Surrogate-model predictions

{"formula": "cubic NaBr(100) covered by cubic Hg3S2Cl2(100)", "xc": "ML-estimated r²SCAN+rVV10", "work of separation (WoS) [J m⁻²]": 0.27}
{"formula": "cubic SrTiO3(100) covered by hexagonal Ti2GaC(0001)", "xc": "ML-estimated r²SCAN+rVV10", "remark": "this method failed a lab check: work of separation", "work of separation (WoS) [J m⁻²]": 3.28}
{"formula": "W(110) deposited on β-NaFeO2-structured LiGaO2(010)", "xc": "ML-estimated r²SCAN+rVV10", "remark": "this method failed a lab check: a work of adhesion's change between two substrates", "interfacial cleavage energy [J m⁻²]": 2.25}
{"formula": "Fddd TiSi2(010) on I41md NbAs(001)", "xc": "ML-estimated r²SCAN+rVV10", "work of separation (WoS) [J m⁻²]": 3.89}
{"formula": "hexagonal MoSe2(0001) covered by fcc Pd(110)", "xc": "ML-estimated r²SCAN+rVV10", "remark": "this method failed a lab check: work of separation", "work of separation (WoS) [J m⁻²]": 1.48}
{"formula": "monoclinic ZrSe3(001) covered by orthorhombic Mo2C(010)", "xc": "ML-estimated r²SCAN+rVV10", "remark": "this method failed a lab check: work of separation", "work of separation (WoS) [J m⁻²]": 1.9}
{"formula": "hexagonal TaB2(10-11) covered by cubic TiN(100)", "xc": "ML-estimated r²SCAN+rVV10", "work of separation (WoS) [J m⁻²]": 1.76}
{"formula": "P-6m2 NbN(10-10) on I4/mmm TiAl3(001)", "xc": "ML-estimated r²SCAN+rVV10", "work of separation (WoS) [J m⁻²]": 3.14}
{"formula": "triclinic HfZrO4(001) [baddeleyite (001)] covered by cubic Nb3Ge(100)", "xc": "ML-estimated r²SCAN+rVV10", "remark": "this method failed a lab check: work of separation", "work of separation (WoS) [J m⁻²]": 2.73}
{"formula": "fcc Rh(110) covered by hexagonal Pt2Ge(11-21)", "xc": "ML-estimated r²SCAN+rVV10", "work of separation (WoS) [J m⁻²]": 3.77}
{"formula": "Pnma Co2Si(101) on P-3m1 SrMg2As2(0001)", "xc": "ML-estimated r²SCAN+rVV10", "remark": "this method failed a lab check: work of separation", "work of separation (WoS) [J m⁻²]": 1.95}
{"formula": "CuZn(110) deposited on YB-terminated aluminium diboride-structured YB2(11−21)", "xc": "ML-estimated r²SCAN+rVV10", "remark": "this method has passed no lab check, and failed one on pairs that react", "interfacial cleavage energy [J m⁻²]": 2.63}
{"formula": "K(110) deposited on ZrO2(001) (tetragonal zirconia type)", "xc": "ML-estimated r²SCAN+rVV10", "remark": "this method failed a lab check: a work of adhesion's change between two substrates", "interfacial cleavage energy [J m⁻²]": 0.74}
{"formula": "monoclinic Ba3P14(010) covered by orthorhombic NiSi(011)", "xc": "ML-estimated r²SCAN+rVV10", "remark": "this method failed a lab check: work of separation", "work of separation (WoS) [J m⁻²]": 1.04}
{"formula": "I4/mmm NbPd3(001) on Cmc21 SrBi2Ta2O9(100)", "xc": "ML-estimated r²SCAN+rVV10", "remark": "this method failed a lab check: work of separation", "work of separation (WoS) [J m⁻²]": 3.24}
{"formula": "tetragonal TlSe(211) covered by cubic TaN(100)", "xc": "ML-estimated r²SCAN+rVV10", "remark": "this method failed a lab check: work of separation", "work of separation (WoS) [J m⁻²]": 1.48}
{"formula": "bcc Na(100) covered by D022 NbGa3(001)", "xc": "ML-estimated r²SCAN+rVV10", "work of separation (WoS) [J m⁻²]": 1.07}
{"formula": "hexagonal Co(10-11) covered by cubic Ir3Ge7(110)", "xc": "ML-estimated r²SCAN+rVV10", "work of separation (WoS) [J m⁻²]": 3.42}
{"formula": "P-3m1 TiSe2(0001) on P4/nmm LaCuOSe(101)", "xc": "ML-estimated r²SCAN+rVV10", "remark": "this method failed a lab check: work of separation", "work of separation (WoS) [J m⁻²]": 0.61}
{"formula": "antiperovskite Ti3InN(100) covered by β-W(100)", "xc": "ML-estimated r²SCAN+rVV10", "work of separation (WoS) [J m⁻²]": 4.78}
{"formula": "CuAu(101) deposited on B-terminated aluminium diboride-structured HfB2(0001)", "xc": "ML-estimated r²SCAN+rVV10", "remark": "this method has passed no lab check, and failed one on pairs that react", "interfacial cleavage energy [J m⁻²]": 3.27}
{"formula": "rock-salt LaBi(100) covered by fcc Ni(110)", "xc": "ML-estimated r²SCAN+rVV10", "work of separation (WoS) [J m⁻²]": 2.56}
{"formula": "tetragonal TiAl(110) covered by fcc Co(111)", "xc": "ML-estimated r²SCAN+rVV10", "work of separation (WoS) [J m⁻²]": 4.08}
{"formula": "rhombohedral TlSbTe2(0001) covered by tetragonal MgF2(100)", "xc": "ML-estimated r²SCAN+rVV10", "work of separation (WoS) [J m⁻²]": 0.22}
{"formula": "D0a TaNi3(010) covered by hexagonal AuSn(10-11)", "xc": "ML-estimated r²SCAN+rVV10", "work of separation (WoS) [J m⁻²]": 3.57}
{"formula": "hexagonal Hf(10-11) covered by monoclinic CuAl(001)", "xc": "ML-estimated r²SCAN+rVV10", "work of separation (WoS) [J m⁻²]": 3.55}
{"formula": "hexagonal YB2(10-11) covered by tetragonal CuAu(110)", "xc": "ML-estimated r²SCAN+rVV10", "work of separation (WoS) [J m⁻²]": 2.77}
{"formula": "tetragonal La2O2Te(101) covered by hexagonal Tb(10-10)", "xc": "ML-estimated r²SCAN+rVV10", "remark": "this method failed a lab check: work of separation", "work of separation (WoS) [J m⁻²]": 1.18}
{"formula": "tetragonal Cr5B3(101) covered by L12 VIr3(110)", "xc": "ML-estimated r²SCAN+rVV10", "work of separation (WoS) [J m⁻²]": 5.59}
{"formula": "trigonal IrGe4(10-10) covered by hexagonal Mo2GaC(0001)", "xc": "ML-estimated r²SCAN+rVV10", "work of separation (WoS) [J m⁻²]": 3.91}
{"formula": "orthorhombic PtF4(100) covered by tetragonal BiOCl(001)", "xc": "ML-estimated r²SCAN+rVV10", "work of separation (WoS) [J m⁻²]": 0.64}
{"formula": "monoclinic As2Te3(001) covered by orthorhombic Ge2ON2(110)", "xc": "ML-estimated r²SCAN+rVV10", "work of separation (WoS) [J m⁻²]": 0.65}